Task: estimate the ML-r2SCAN+rVV10 result for a-Hf-Ba-La-O (cation ratio Hf:Ba:La = 67:19:14) (remark: a learned potential made the glass).
Answer: density 7.91 g/cm³

Task: estimate the ML-r²SCAN result for YNi on CdZnTe2(110).
Answer: interface energy -0.74 J/m²

Task: estimate the ML-r2SCAN+rVV10 result for an ordered ZrSe0.5S1.5(40-1) slab in #12 (from the bulk band edges).
Answer: ionization potential 6.28 eV

Q: What does ML-HSE06 + SOC give for the Mg0.0625Cd0.125Zn0.8125O/In0.125Al0.3125Ga0.5625N heterojunction, strained to In0.125Ga0.875N (0001) (remark: this method failed a lab check)?
A: The hole barrier from the first layer into the second is 0.15 eV.

Task: estimate the ML-HSE result for Al2CoSn in P4/mmm.
Answer: predicted band gap 0.00 eV

Task: estimate the ML-r²SCAN result for an Ir3Zn2Si(010) slab in #65.
Answer: surface energy 1.93 J/m²

Task: estimate the ML model of a dielectric-dependent hybrid + SOC result for the AgTaxNb1−xO3 (x = 0.75)/KNbO3 heterojunction, strained to SrTiO3 (001) (remark: this method failed a lab check).
Answer: electron barrier from the first layer into the second -0.58 eV

Task: estimate the ML-r²SCAN result for Y5P4Te in #12.
Answer: plasma frequency 3.23 eV

Task: estimate the ML-r2SCAN and r2SCAN+rVV10 result for MgSeO3 in #33.
Answer: static dielectric constant 7.8

Task: estimate the ML-r2SCAN with HSE06's shift result for amorphous Si47Ta39Hf14 oxide (remark: a learned potential made the glass; this method failed a lab check).
Answer: predicted Tauc gap 5.14 eV

Q: What does ML-r2SCAN with HSE06 band edges give for WB2 on InAs(110) (remark: this method failed a lab check)?
A: The electron barrier is -0.60 eV.

Task: estimate the ML-HSE06 + SOC result for In0.375Ga0.625As/In0.1875Al0.1875Ga0.625P on AlAs0.4375P0.5625(001) (remark: this method failed a lab check).
Answer: electron barrier from the first layer into the second 0.46 eV

Q: What does ML-r2SCAN+rVV10 give for Zr3NbLa in #221?
A: The formation energy is 0.16 eV per atom.

Q: What does ML-optB86b-vdW give for La2Zr2SnBiSb in #122?
A: The formation energy is -0.82 eV per atom.

Task: estimate the ML-r2SCAN with hybrid band edges result for amorphous GexZr1−xO2 (x = 0.6) on monolayer WSe2 (remark: a learned potential made the glass; this method failed a lab check).
Answer: electron barrier 0.51 eV

Task: estimate the ML-r²SCAN result for a neutral Zn-site vacancy in Cu2Au9Zn3 in #21 (Zn-rich regime).
Answer: formation energy 0.98 eV

Q: What does ML-r2SCAN, from the Fermi surface give for SrIr2Zn3 in Cmcm?
A: The mean plasma frequency is 3.20 eV.

Task: estimate the ML-r²SCAN result for PdGe in #194.
Answer: shear modulus 37.4 GPa

Q: What does ML-r2SCAN+rVV10 give for amorphous Ge28Ag22Te50 (remark: a learned potential made the glass)?
A: The Young's modulus is 33.3 GPa.

Task: estimate the ML-r2SCAN+rVV10 with HSE06 band edges result for the interface between CuZn(110) and TiO2(001) (brookite type).
Answer: electron barrier 0.49 eV

Q: What does an ML model of a dielectric-dependent hybrid + SOC give for the KTaxNb1−xO3 (x = 0.25)/SrHfO3 heterojunction, strained to SrTiO3 (001) (remark: this method failed a lab check)?
A: The hole barrier from the first layer into the second is 0.24 eV.

Task: estimate the ML-r²SCAN result for CaCu6As4 in I4/mmm.
Answer: plasma frequency 4.26 eV

Task: estimate the ML-r2SCAN+rVV10 result for a-B34.4Si9.1O30N26.6 (remark: a learned potential made the glass).
Answer: density 2.12 g/cm³

Q: What does ML-r2SCAN+rVV10 with HSE06 band edges give for MgB4(100) [Pnma] grown on BaTe2(112) [I4/mcm], lattice match 2?
A: The valence offset (film less substrate) is 1.06 eV.

Task: estimate the ML-r2SCAN+rVV10 result for the CuSe homobilayer (remark: this method failed a lab check).
Answer: work of separation 0.374 J/m²

Task: estimate the ML-r²SCAN result for a neutral Ge vacancy in Ta2NiGe2Pd3 in Fm-3m (Ge-rich).
Answer: formation energy 1.59 eV

Task: estimate the ML-r²SCAN result for an Y5Mo15Se4O16(11-1) slab in #2.
Answer: surface energy 1.04 J/m²

Q: What does ML-r2SCAN+rVV10 give for amorphous Hf51Al22Mo16Si11 oxide (remark: a learned potential made the glass)?
A: The Young's modulus is 116 GPa.

Task: estimate the ML-r2SCAN+rVV10 result for Cs2BaSnTe4 in I-42m.
Answer: formation energy -1.17 eV per atom

Q: What does ML-r2SCAN+rVV10 give for amorphous lanthanum-magnesium-arsenic-selenium (48 at.% La, 12 at.% Mg, 12 at.% As and 28 at.% Se) (remark: a learned potential made the glass)?
A: The Young's modulus is 47.9 GPa.

Q: What does ML-r2SCAN+rVV10 give for a-Sc25.1Ti9.4In8.1O35N22.4 (remark: a learned potential made the glass)?
A: The formation energy is -2.61 eV/atom.

Task: estimate the ML-r2SCAN+rVV10 result for an ordered GaTe0.5S0.5(0001) slab in #186.
Answer: surface energy 0.12 J/m²